Properties predicted by machine learning for known or invented materials.

Calculations on orthorhombic Al2 Ca2 O5 [Pmna, #53] (at 300 K) with ML-r²SCAN+U yield a κL (isotopically pure) of 5.1 W/m-K.
With ML-r²SCAN+U, we obtain for triclinic As1 Mg2 Mn1 O6 [P1, #1] (remark: without LO-TO splitting) a highest phonon wavenumber at q = 0 (without LO–TO splitting) of 721 cm-1.
With ML-r²SCAN+U on a learned potential's paths, we obtain for Y migration by the vacancy mechanism in YTaCr2Co2O10 [P-1] (charge: 2, path: the easiest) a migration energy barrier of 3.58 eV.
With ML-hybrid DFT (HSE06), we obtain for Ge2TeS2 [Cm] an estimated electronic band gap of 1.80 eV.